In place of calculations or measurements, all entries below give a machine-learned model's estimate of what the named method would yield. Some random noise has been added.

The ML-r2SCAN+rVV10 prediction for the film-substrate work of separation (including relaxation, with the impurity remaining on the surface where it is more stable) of Pt(111) on α-cristobalite-structured SiO2(101) with S impurities at 4.9e14 cm⁻² trapped beneath the film (remark: this method failed a lab check: a work of adhesion's change between two substrates) is 0.3 J m-2.
In this work, the binding energy (drop in energy from two distant neutral defects to one neutral pair) for the 1NN complex of substitutional N on the Se site with a single Ag adatom in 1L-MoSe2 at the ML-HSE06 level is 2.1 eV.
Estimated best-site segregation energy (interface minus semiconductor interior) for a substitutional N atom at the boundary between Si(111) and a film of ScPt (relaxed from COD 1523662) (remark: an idealized interface) (ML-r2SCAN): -1.4 eV.
With exchange and correlation described by ML-HSE06, the interstitial-to-cluster binding energy for a single Mo interstitial bound to the vacancy-centred Be2V cluster in germanium (Ge) (remark: all defects neutral) is 2.3 eV.
The segregation energy per dopant atom obtained with ML-r2SCAN for one N atom in an interstitial position placed at the ErSi-on-Si(110) interface (remark: an idealized interface) is about -3.11 eV.
This section concerns an extra O atom between lattice sites where La3In (relaxed from COD 1538828) meets Si(001) (remark: an idealized interface), whose interface segregation energy in ML-r2SCAN is about -1.64 eV.
The bulk-to-interface segregation energy for one Ag atom in an interstitial position at the interface that Si(001) forms with Cu3Se2 (remark: an idealized interface), according to ML-r2SCAN, is -1.79 eV.
ML-HSE06 E$_{bind}$ (neutral defects, positive if bound) for the $\mathrm{Sc_{Ti}}$–$\mathrm{Ti_{i}}$ pair in tetragonal SrTiO$_{3}$: 3.23 eV.
The ML-r2SCAN result for the segregation energy (energy change on moving the dopant from inside the semiconductor to its most stable interface site) of the B interstitial located at the Ge(111)/V3Pt boundary (remark: an idealized interface) is -3.05 eV.
Note that the ML-HSE06 binding energy (energy cost of separating the pair) for neutral defects for the oxygen-nitrogen pair (Oᵢ–N_O) in rutile GeO₂ is about 1.71 eV.
This section concerns the defect in diamond cubic silicon made by adding interstitial Ta to a monovacancy with four S substituted in its first shell (remark: all defects neutral), whose binding energy of the added interstitial in ML-HSE06 is about 1.1 eV.
Method: ML-r2SCAN+rVV10; property: work of separation (relaxed, with the impurity staying on whichever surface gives the lower energy); structure: the Nb(110)/Ti-terminated Ti2AlN(0001) interface after the addition of 1/2 ML of H (remark: this method has passed no lab check, and failed one on pairs that react); value: 3.86 J m-2.
The entry for Zn_Ge–Cu_i in zinc-blende Si0.5Ge0.5 (ordered mixed crystal) records the ML-HSE06 association energy (neutral defects, energy released on pairing) as about 1.82 eV.
With the ML-r2SCAN functional, the work of separation (relaxed, with the impurity staying on whichever surface gives the lower energy) for CuPd(110) on YVO4(100) with a sheet density of 5.6e14 F atoms per cm² trapped beneath the film (remark: not checked against measurements) works out to 0.9 J m-2.
Applied to the interface between Rh(111) and Pt-terminated PtCoO2(0001) containing 4.2 atoms of Zr per square nanometre (remark: not checked against measurements), ML-r2SCAN gives the relaxed separation work (lower of the values for leaving the impurity on the film or on the substrate) as 3.9 J m-2.
For AgMg(110) on Mg-terminated MgB2(0001) with 5.6e14 atoms/cm² of Si where the two meet (remark: this method has passed no lab check, and failed one on pairs that react), the film-substrate work of separation (including relaxation, with the impurity remaining on the surface where it is more stable) expected from ML-r2SCAN+rVV10 is 1.92 J m-2.
